Approximate values from a learned model for possibly hypothetical materials (not first-principles results):

According to ML-r²SCAN, Ta₅B₆ on ZnO (10-10) has an interfacial energy σ of 1.4 J m⁻².
According to ML-r²SCAN, AuAl₂ on ZnS (001) has an interfacial energy σ of 0.7 J m⁻².
According to ML-r²SCAN, YH2 on GaN(10-10) has an interfacial energy σ of 0.5 J m⁻².
At the ML-r²SCAN level, Zr₅Si₃ on AlGaN₂ (000-1) shows an interfacial energy σ of 0.4 J m⁻².
According to ML-r²SCAN, WRh₃ on BeTe (001) has an interfacial energy σ of 1.1 J m⁻².
At the ML-r²SCAN level, NbPd3 on Si(110), with segregated Al shows an interfacial energy σ of -0.1 J m⁻².
According to ML-r²SCAN, Pt on InGaP2(001) has an interfacial energy σ of -1.2 J m⁻².
At the ML-r²SCAN level, Li on AlN (000-1) shows an interfacial energy σ of 1.2 J m⁻².
According to ML-r²SCAN, Yb on AlGaAs₂ (110) has an interfacial energy σ of -2.2 J m⁻².
At the ML-r²SCAN level, Ag₃Sn on CdZnTe₂ (001) shows an interfacial energy σ of 0.5 J m⁻².
At the ML-r²SCAN level, PtSn on ZnO(10-10) shows an interfacial energy σ of 1.2 J m⁻².
At the ML-r²SCAN level, ErS on AlN (10-10) shows an interfacial energy σ of 1.3 J m⁻².
At the ML-r²SCAN level, Ni₃Sn₄ on SiGe (100) shows an interfacial energy σ of 0.8 J m⁻².
At the ML-r²SCAN level, NbPd3 on Si(111) shows an interfacial energy σ of -0.3 J m⁻².
At the ML-r²SCAN level, Pd2As on H-terminated diamond(110) shows an interfacial energy σ of 0.0 J m⁻².
According to ML-r²SCAN, LaPt2 on α-Ga2O3(0001) has an interfacial energy σ of -1.2 J m⁻².